# Estimates from a network trained on simulations for possibly hypothetical materials

With ML-r²SCAN+D3, we obtain for CrN₂ (chromium dinitride) [P3̄m1, No. 164] a mean atomic volume of 8.12 Å3/atom.

Calculations on Ti₈In [I4/mmm, No. 139] with ML-r²SCAN yield a mean atomic volume of 17.9 Å3/atom.

With ML-r²SCAN, we obtain for NbB4C2 [I4/mmm] a mean atomic volume of 8.40 Å3/atom.

Calculations on V₃Zn₈Fe₂Rh₂W₃ [P6̄2m, No. 189] with ML-r²SCAN yield a mean atomic volume of 13.8 Å3/atom.